CoP$_{2}$O$_{6}$ [P$\bar{3}$1m, #162], (10$\bar{1}$1)-oriented surface, from the bulk band edges by ML-r²SCAN+U -> ionization energy 8.40 eV
Mn$_{2}$Li$_{3}$SbO$_{6}$ [C2/m, #12], (40$\bar{1}$)-oriented surface, from the bulk band edges by ML-DFT-HSE06 -> ionization energy 5.15 eV
GaBiLa$_{2}$Se$_{6}$ [P2$_{1}$/m, #11], (100)-oriented surface, from the bulk band edges by ML-r²SCAN+rVV10 -> ionization energy 5.15 eV
AgLa$_{3}$O$_{5}$ [I4$_{1}$32, #214], (321)-oriented surface, from the bulk band edges by ML-DFT-HSE06 -> ionization energy 4.87 eV
NiPbGeS4 [I-4], (110) surface, from the bulk band edges by ML-DFT-r2SCAN -> ionization energy 5.78 eV
TiSiO$_{4}$ [Cmc2$_{1}$, #36], (021)-oriented surface, from the bulk band edges by ML-DFT-r2SCAN -> ionization energy 8.07 eV
WAl$_{20}$Y$_{11}$O$_{48}$ [F222, #22], (001)-oriented surface, from the bulk band edges by ML-DFT-HSE06 -> ionization energy 4.21 eV
CSrHf$_{2}$O$_{6}$ [Pc, #7], (012)-oriented surface, from the bulk band edges by ML-DFT-HSE06 -> ionization energy 6.69 eV